Rough figures, taken from calculations and perturbed at random

According to approximate DFT-HSE06, the S–W complex (S$_{O}$–W$_{Hf}$) in monoclinic hafnium oxide [P2$_1$/c] (remark: a level of S_O–W_Hf may be missing) has a pairing energy (positive if bound) for (S$_{O}$-W$_{Hf}$)$^{+4}$ formed from S$_{O}^{+2}$ + W$_{Hf}^{+2}$ of -0.88 eV.